Neural-network predictions (not calculations):

With ML-r²SCAN, from the Fermi surface, we obtain for AlCo$_6$Fe$_5$ (Immm) a mean plasma frequency of 5.84 eV.
Calculations on BaLiSe$_4$Te$_2$ (I-42m) with ML-r²SCAN+rVV10 yield a plasma frequency of 4.35 eV.
Calculations on AuCa$_3$Cu$_3$Si$_2$ (P-62m) with ML-DFT (r2SCAN) yield a plasma frequency of 4.01 eV.
With ML-DFT (r2SCAN), we obtain for Mn$_{16}$Nb$_9$Ni$_3$Ru$_3$V$_5$ (Pmmm) a plasma frequency of 2.60 eV.
Calculations on Ag$_3$Si$_2$Th (P6/mmm) with ML-DFT (r2SCAN) yield a plasma frequency of 3.74 eV.
Calculations on Mn$_4$NiO$_3$ (Pmmm) with ML-DFT (r2SCAN) yield a plasma frequency of 2.47 eV.
With ML-DFT (r2SCAN), we obtain for CaAu3Si2 (P21/m) a plasma frequency of 4.07 eV.
Calculations on AlFe$_2$Si$_2$ (P4/mmm) with ML-DFT (r2SCAN) yield a plasma frequency of 3.63 eV.
Calculations on Al$_2$CoMnRh$_2$Ti$_2$ (P-4m2) with ML-DFT (r2SCAN) yield a plasma frequency of 2.37 eV.
With ML-DFT (r2SCAN), we obtain for Mg$_{15}$Y (P-6m2) a plasma frequency of 4.25 eV.
Calculations on Al$_9$Fe$_3$Y (C2/m) with ML-DFT (r2SCAN) yield a plasma frequency of 3.23 eV.
Calculations on Ir$_4$Sc$_3$Si$_4$ (Immm) with ML-DFT (r2SCAN) yield a plasma frequency of 3.17 eV.
With ML-DFT (r2SCAN), we obtain for Mg2Rh2Si (P4/mbm) a plasma frequency of 4.86 eV.
Calculations on AuCu$_8$Ho$_8$Pb$_7$ (Fmm2) with ML-DFT (r2SCAN) yield a plasma frequency of 2.36 eV.
Calculations on BeCoNiSi (P4mm) with ML-DFT (r2SCAN) yield a plasma frequency of 5.47 eV.
Calculations on CoScRuO6 (P-31c) with ML-r²SCAN+U yield a plasma frequency of 1.37 eV.
With ML-DFT (r2SCAN), we obtain for GaMnSn (I4mm) a plasma frequency of 5.13 eV.
With ML-r²SCAN+U, we obtain for InMn$_2$O$_5$ (Cmcm) a plasma frequency of 2.11 eV.
Calculations on Zr2Sc2Ti8Al3S3N6 (Cm) with ML-DFT (r2SCAN) yield a plasma frequency of 2.59 eV.
With ML-DFT (r2SCAN), we obtain for Al$_5$LaP$_3$ (Cmm2) a plasma frequency of 3.07 eV.
With ML-DFT (r2SCAN), we obtain for AgAuCaIn (F-43m) a plasma frequency of 6.63 eV.
With ML-DFT (r2SCAN), we obtain for CoIr$_2$Sr$_2$ (C2/m) a plasma frequency of 2.29 eV.
With ML-DFT (r2SCAN), we obtain for Co3Pt10Rh15F2 (C2/m) a plasma energy in r2SCAN of 3.48 eV.
With ML-r²SCAN+rVV10, from the Fermi surface, we obtain for B$_2$Li$_3$ (R-3m) a mean plasma frequency of 4.98 eV.